Estimates, from a fitted model

Columns: ML-estimated lattice constant c [angstroms]; ML-estimated Hill shear modulus [gigapascals]; ML-estimated formation energy [eV/atom]; ML-estimated bulk modulus [GPa]; ML-estimated thermal conductivity [W/mK]
I4/mmm Ni3Sr2As2O2, 13.95 42.4 -1.34 78 7.2
P42/mnm Ba2LiCoN2, 7.28 23.1 -0.63 54 1.34
R-3 ZnSr2C6N6O6, 18.39 23.2 -1.11 47.7 2.46
P4/mbm Ge2Mg0.95Ga0.05Sm2, 4.287 51 -0.82 74 7.1
I41/a TcHO4, 11.00 11.8 -1.29 20.6 2.68
P6/mmm ZrSi2Ru3, 3.800 114 -0.79 221 15.5
I4/mmm Sm2GeO2, 14.70 44.1 -2.68 86 7.1
P4/nmm NdSe2, 8.53 36.7 -1.81 75 7.2
I4/mmm Mn2Ho2Te3S2, 14.28 24.5 -1.37 47.6 1.19
P4/mbm PtTb2SrO5, 5.71 67 -3.00 156 2.09
P63/mmc YCsI3, 10.00 6.2 -1.64 13.7 2.33
P-3m1 CH2Ho2, 6.11 63 -0.68 92 4.85
P3121 TmNaH2S2O9, 10.06 22.2 -2.04 41.5 1.24
P4/mmm Fe3GaAl2, 7.32 80 -0.26 161 13.0
I4/mmm CuMn2Sr2P2O2, 18.64 51 -1.61 74 2.56
I41/a MoCu3F7, 10.73 14.7 -1.94 46.5 1.14